Estimated by a model fitted to DFT

| compound | symmetry | case | theory | remark | result |
|---|---|---|---|---|---|
| SiC | P63mc | substitutional Ta on the Si sublattice diffusing with a Si vacancy with charge -2, 4H | estimated HSE06 | - | long-range migration barrier 3.45 eV |
| baddeleyite-type HfO2 | - | nearest-neighbor pair of a C_i interstitial and a F atom occupying an O site | ML-estimated HSE06 | shallow levels aren't counted | +3/+2 ionization level above the VBM 2.6 eV |